Machine-learning estimates, not calculations

HfO2 (Pca21), Cu occupying one Hf site immediately neighbouring Ta substituting for Hf by ML-predicted HSE06 -> charge-neutral pair binding energy 4.16 eV